Machine-learning estimates, not calculations

{"formula": "zinc-blende AlAs", "sg": "F-43m", "case": "single H interstitial paired with Ta on the Al sublattice at nearest-neighbour distance", "xc": "estimated HSE06", "remark": "shallow levels aren't counted", "+3/+1 level below the conduction band minimum [eV]": 2.02}
{"formula": "h-BN", "sg": "P63/mmc", "case": "F at a N site paired with a Li interstitial", "xc": "ML-estimated HSE06", "remark": "shallow levels aren't counted", "transition level below conduction band (+2/+1) [eV]": 4.18}
{"formula": "InGaZnO4", "sg": "P2/m", "case": "nearest-neighbor pair of a potassium atom occupying an indium site and a B_Ga substitution, an ordered alloy", "xc": "ML-estimated HSE06", "remark": "shallow levels aren't counted", "E_C − ε(0/-1) [eV]": 2.01}
{"formula": "monoclinic HfO2", "case": "C_Hf-Cr_i pair", "xc": "estimated HSE06", "remark": "shallow levels aren't counted", "+2/+1 level below the conduction band minimum [eV]": 2.75}
{"formula": "rock-salt MgO", "case": "Sc-on-Mg substitution and the Be_Mg substitutional defect side by side", "xc": "ML-HSE06", "remark": "shallow levels aren't counted", "+1/0 transition level relative to the CBM (downward) [eV]": 0.72}
{"formula": "wurtzite ZnO", "case": "Be substituting for Zn next to K in place of one Zn atom", "xc": "ML-predicted HSE06", "remark": "shallow levels aren't counted", "charge transition level (+1/0) below the conduction band minimum [eV]": 2.51}
{"formula": "theta-Al2O3", "case": "As occupying one Al site as a nearest neighbour of Fe substituting for Al", "xc": "ML-HSE06", "remark": "shallow levels aren't counted", "+2/+1 level below the conduction band minimum [eV]": 3.88}
{"formula": "rutile GeO2", "case": "Mg on the Ge sublattice with substitutional La on the Ge site as its nearest neighbour", "xc": "estimated HSE06", "remark": "shallow levels aren't counted", "CBM-referenced depth of ε(-1/-2) [eV]": 1.91}
{"formula": "cubic Sc2O3", "sg": "Ia-3", "case": "Ti_Sc substitutional defect with the Cd_Sc substitutional defect as its nearest neighbour", "xc": "surrogate HSE06", "remark": "shallow levels aren't counted", "+1/0 thermodynamic level below the CBM [eV]": 4.93}